Output of a DFT surrogate for known or invented materials (not first-principles results):

1. Bi3LaNp2O12 (C2): ML-r2SCAN density 8.47 g/cm³
2. MnS6Th2Ti (P2_1/c): ML-r2SCAN density 5.90 g/cm³